| formula | symmetry | method | heat of formation [eV/atom] |
|---|---|---|---|
| W3SeS5 | Cm | ML-HSE06+D3 | -0.86 |
| monoclinic Zr2SiO6 | P2/c | ML-DFT-r2SCAN | -3.47 |
| Fe2InGa2 | P4/mbm | ML-DFT-r2SCAN | 0.07 |
| Ca4ZrN4 | P-1 | ML-DFT-r2SCAN | -1.29 |
| monoclinic SrZrPtSNF5 | C2 | ML-DFT-r2SCAN | -2.77 |
| monoclinic Mn2Fe3Ir19Os6Rh | Pm | ML-DFT-r2SCAN | -0.10 |
| triclinic Sb3PO6 | P-1 | ML-HSE06+D3 | -1.59 |
| monoclinic Sr12VIn16Ga9Sn4 | Cm | ML-DFT-r2SCAN | -0.48 |
| orthorhombic Y2MgHf3 | Cmcm | ML-DFT-r2SCAN | 0.06 |
| rhombohedral Sr4CaGa9 | R-3m | ML-DFT-r2SCAN | -0.51 |
| Ag3Se8 | R-3 | ML-DFT-r2SCAN | -0.02 |
| orthorhombic La5YZr6 | Cmmm | ML-DFT-r2SCAN | 0.12 |
| orthorhombic Pt2SnSb3 | Cmcm | ML-DFT-r2SCAN | -0.38 |
| orthorhombic AcSbS3 | Pna2_1 | ML-r2SCAN+rVV10 | -1.43 |
| monoclinic Rb2HfF6 | C2/m | ML-DFT-r2SCAN | -3.71 |
| hexagonal Ta4MnC3 | P6_3/mmc | ML-DFT-r2SCAN | -0.54 |
| monoclinic LiSm2MnBe12Ir2 | Cm | ML-DFT-r2SCAN | -0.30 |
| monoclinic AgAlF8 | Pc | ML-r2SCAN+rVV10 | -2.08 |
| orthorhombic CsCuHfS3 | Cmcm | ML-DFT-r2SCAN | -1.49 |
| tetragonal CsTa28Nb16Bi8 | P4/mmm | ML-DFT-r2SCAN | -0.05 |
| triclinic Ba2LiCa2CeCd4As7 | P-1 | ML-DFT-r2SCAN | -1.04 |
| LaMg6V3Co2N12 | C2221 | ML-DFT-r2SCAN | -0.92 |
| orthorhombic Rb2LaNdS4 | Pmma | ML-DFT-r2SCAN | -2.15 |
| hexagonal Ba12La8Ga5Sb20 | P6/mmm | ML-r2SCAN+rVV10 | -1.23 |
| AlVZn3SeO6 | I-4m2 | ML-DFT-HSE06 | -1.97 |
| tetragonal SeNb7Sn8S32 | I-42m | ML-DFT-r2SCAN | -0.71 |
| monoclinic Au6Ge2Bi | C2/m | ML-DFT-r2SCAN | 0.09 |
| orthorhombic FrGeCl3 | P2_12_12_1 | ML-HSE06+D3 | -1.49 |
| Ca6Ti3Bi9Sb2 | C2 | ML-r2SCAN+rVV10 | -0.69 |
| monoclinic Te3WS6O2 | Cc | ML-r2SCAN+rVV10 | -0.44 |
| MoRhAl2 | I4/mmm | ML-r2SCAN+rVV10 | -0.58 |
| orthorhombic MgAg3Zn2 | Cmmm | ML-DFT-r2SCAN | -0.09 |